orthorhombic CH5FO4PSc (P2_12_12_1) by ML-r2SCAN+rVV10 -> ΔHf -1.8 eV atom⁻¹
orthorhombic ScAl15Zn4Pt6 (Pnnm) by ML-r2SCAN -> ΔHf -0.7 eV atom⁻¹
NaCdPO4 (Fdd2) by ML-r2SCAN -> ΔHf -2.2 eV atom⁻¹
monoclinic In14Ag3Se4F6 (C2/m) by ML-r2SCAN -> ΔHf -1.0 eV atom⁻¹